Output of a DFT surrogate for real and hypothetical materials (not first-principles results):

When Ag3SbF6 (P2_1/c, monoclinic) is calculated with ML-r2SCAN meta-GGA, the effective mass of holes is 2.49 mₑ. We ran ML-r2SCAN meta-GGA on ordered CdTiSe0.5S1.5 (C2, monoclinic) and found that its effective mass of holes is 2.28 mₑ. We ran ML-r2SCAN meta-GGA on Ca3Mg21Al8As24 (Pnma, orthorhombic) and found that its effective mass of holes is 0.77 mₑ. We ran ML-r2SCAN meta-GGA on MgMnB24C4 (P2_1/c, monoclinic) and found that its effective mass of holes is 2.68 mₑ. When Sr4Hf3Si(BO3)8 (R-3, rhombohedral) is calculated with ML-r2SCAN+rVV10, the effective mass of holes is 7.1 mₑ. We ran ML-r2SCAN+U on MnSc3Sb2(SO4)6 (P1) and found that its effective mass of holes is 30.3 mₑ. When Sr6Co3ScO12 (P2/c, monoclinic) is calculated with ML-r2SCAN+U, the effective mass of holes is 8.4 mₑ. We ran ML-r2SCAN meta-GGA on NdHTe (P-6m2, hexagonal) and found that its effective mass of holes is 0.37 mₑ. We ran ML-r2SCAN meta-GGA on KRb7BiAs4Au7 (P-1, triclinic) and found that its effective mass of holes is 2.50 mₑ. We ran ML-r2SCAN meta-GGA on Ba2BiRuO6 (P6_3/mmc, hexagonal) and found that its effective mass of holes is 1.15 mₑ. We ran ML-r2SCAN meta-GGA on Li6CdBr2Cl6 (P6_3/m, hexagonal) and found that its effective mass of holes is 2.95 mₑ. We ran ML-r2SCAN+rVV10 on KAuSe2 (P4/mbm, tetragonal) and found that its effective mass of holes is 1.12 mₑ. We ran ML-r2SCAN meta-GGA on AgGaSiO4 (I-4, tetragonal) and found that its effective mass of holes is 6.5 mₑ. When Cs6Sc8O15 (C2/m) is calculated with ML-r2SCAN, averaged at 300 K, over all directions, the average effective mass of holes is 5.6 mₑ. When BiSCr2O8 (I-4m2) is calculated with ML-r2SCAN+U, the effective mass of holes is 3.4 mₑ. We ran ML-r2SCAN meta-GGA on PdMgF4 (P21/c) and found that its effective mass of holes is 7.0 mₑ.